crystal & space group & theory & effective mass (holes) [m0] \\
\hline
ScMn3(BO3)4 & R3, no. 146 & ML-r²SCAN+U & 3.04 \\